{"compound": "tetragonal SnIn2S (110)", "space_group": "I-42d, tetragonal", "system": "from the bulk band edges", "method": "ML-r2SCAN+rVV10", "ionization potential [eV]": 4.80}
{"compound": "tetragonal CrMg30CaO32 (112)", "space_group": "P4/mmm, tetragonal", "system": "from the bulk band edges", "method": "ML-r2SCAN+U", "ionization potential [eV]": 2.78}
{"compound": "cubic TiMn6O8 (111)", "space_group": "Fm-3m, cubic", "system": "from the bulk band edges", "method": "ML-HSE", "ionization potential [eV]": 4.53}
{"compound": "orthorhombic TiGaAsO6 (100)", "space_group": "Pna21, orthorhombic", "system": "from the bulk band edges", "method": "ML-r²SCAN", "ionization potential [eV]": 8.30}
{"compound": "cubic Ga4N3P (210)", "space_group": "P-43m, cubic", "system": "from the bulk band edges", "method": "ML-r²SCAN", "ionization potential [eV]": 5.49}
{"compound": "monoclinic NaNS2O4F2 (010)", "space_group": "P21/c, monoclinic", "system": "from the bulk band edges", "method": "ML-r²SCAN", "ionization potential [eV]": 8.50}
{"compound": "monoclinic LaRbGeSe4 (210)", "space_group": "P21, monoclinic", "system": "from the bulk band edges", "method": "ML-HSE", "ionization potential [eV]": 5.63}
{"compound": "hexagonal SrLiAsO4 (10-10)", "space_group": "P61, hexagonal", "system": "from the bulk band edges", "method": "ML-HSE", "ionization potential [eV]": 7.48}
{"compound": "tetragonal SnAl2ZnN4 (001)", "space_group": "I-4, tetragonal", "system": "from the bulk band edges", "method": "ML-r²SCAN", "ionization potential [eV]": 5.47}
{"compound": "monoclinic ScCrS3 (001)", "space_group": "P21/m, monoclinic", "system": "from the bulk band edges", "method": "ML-HSE", "ionization potential [eV]": 6.60}
{"compound": "AgAlNiF6", "space_group": "C2/c", "system": "(110) surface, from the bulk band edges", "method": "ML-HSE", "ionization potential [eV]": 7.75}
{"compound": "In2Hf2O7", "space_group": "C2/m", "system": "(131) surface, from the bulk band edges", "method": "ML-HSE", "ionization potential [eV]": 8.18}
{"compound": "orthorhombic BCoO3 (100)", "space_group": "Pnma, orthorhombic", "system": "from the bulk band edges", "method": "ML-HSE", "ionization potential [eV]": 8.90}
{"compound": "monoclinic OsNa2K3O6 (100)", "space_group": "C2/m, monoclinic", "system": "from the bulk band edges", "method": "ML-r²SCAN", "ionization potential [eV]": 2.25}
{"compound": "trigonal Pa2BaO6 (11-20)", "space_group": "P-31m, trigonal", "system": "from the bulk band edges", "method": "ML-HSE", "ionization potential [eV]": 7.07}
{"compound": "orthorhombic Lu2MgO4 (100)", "space_group": "Cmcm, orthorhombic", "system": "from the bulk band edges", "method": "ML-r²SCAN", "ionization potential [eV]": 5.66}
{"compound": "tetragonal MgP2 (001)", "space_group": "P43212, tetragonal", "system": "from the bulk band edges", "method": "ML-HSE", "ionization potential [eV]": 5.11}
{"compound": "triclinic C16H9NO2S (101)", "space_group": "P-1, triclinic", "system": "from the bulk band edges", "method": "ML-r2SCAN+rVV10", "ionization potential [eV]": 5.54}
{"compound": "monoclinic AuBiPb2S4 (40-1)", "space_group": "Cm, monoclinic", "system": "from the bulk band edges", "method": "ML-HSE", "ionization potential [eV]": 5.18}
{"compound": "hexagonal ZrMg3S4 (11-24)", "space_group": "P63/mmc, hexagonal", "system": "from the bulk band edges", "method": "ML-HSE", "ionization potential [eV]": 3.67}
{"compound": "GaAlB2O6", "space_group": "P21/c", "system": "(100) surface, from the bulk band edges", "method": "ML-r²SCAN", "ionization potential [eV]": 8.82}
{"compound": "orthorhombic AgRbSe4 (012)", "space_group": "P212121, orthorhombic", "system": "from the bulk band edges", "method": "ML-r²SCAN", "ionization potential [eV]": 4.84}
{"compound": "monoclinic CoS3O14Ta2 (10-2)", "space_group": "P21/m, monoclinic", "system": "from the bulk band edges", "method": "ML-r2SCAN+U", "ionization potential [eV]": 8.54}
{"compound": "cubic NaF (110)", "space_group": "Fm-3m, cubic", "system": "from the bulk band edges", "method": "ML-r²SCAN", "ionization potential [eV]": 7.54}